Properties predicted by machine learning for materials that may not exist (not first-principles results):

## tetragonal Sr2Zn3In3Au intermetallic (space group P-4m2)
ML-r2SCAN results
electronic DOS g(EF): 0.434 per eV per atom